Output of a DFT surrogate for known or invented materials (not first-principles results).

When Al on Mg's site in MgHgZn2Se4 (I-42m) is calculated with ML-HSE06 hybrid DFT (remark: further charges may be stable), the (+/0) donor level above the valence band is 1.97 eV. When Eu on Ca's site in Sr2CaO3 (P-3m1) is calculated with ML-HSE06 hybrid DFT (remark: further charges may be stable), the (+/0) donor level above the valence band is 3.17 eV. When I at the Se position in Th₂Se₅ (Pbcn, #60) is calculated with ML-r2SCAN with HSE06 band edges (remark: further charges may be stable), the (+/0) donor level above the valence band is 1.38 eV. We ran ML-DD-RSH-CAM on As at the Se position in Ba₃P₂Se₈ (P2₁/c, #14) (remark: further charges may be stable) and found that its (+/0) donor level above the valence band is 1.03 eV. When Zn on Te's site in Mg3ZnTe4 (P-43m) is calculated with ML-r2SCAN+rVV10 with HSE06 band edges (remark: further charges may be stable), the (+/0) donor level above the valence band is 1.49 eV. When an O-site vacancy in BaHfTi₂O₇ (C2/c, #15) is calculated with ML-r2SCAN with HSE06 band edges (remark: further charges may be stable), the (+/0) donor level above the valence band is 4.09 eV. When Cl at the O position in Ge₂TcO₆ (P2₁/c, #14) is calculated with ML-HSE06 hybrid DFT (remark: further charges may be stable), the (+/0) donor level above the valence band is 2.38 eV. We ran ML-DD-RSH-CAM on W on V's site in ScVO4 (C2/c) (remark: further charges may be stable) and found that its (+/0) donor level above the valence band is 3.74 eV. We ran ML-r2SCAN with HSE06 band edges on Ni on W's site in LaBiW2O9 (P21/c) (remark: further charges may be stable) and found that its (+/0) donor level above the valence band is 1.05 eV. We ran ML-r2SCAN with HSE06 band edges on Sc on La's site in Sc2La4O9 (Pbam) (remark: further charges may be stable) and found that its (+/0) donor level above the valence band is 0.87 eV. We ran ML-r2SCAN+rVV10 with HSE06 band edges on S vacancy in CaLa2Se2S2 (R-3m) (remark: further charges may be stable) and found that its (+/0) donor level above the valence band is 2.61 eV. We ran ML-r2SCAN+rVV10 with HSE06 band edges on interstitial Se in BaZnSe2 (Pna21) (remark: further charges may be stable) and found that its (+/0) donor level above the valence band is 0.38 eV.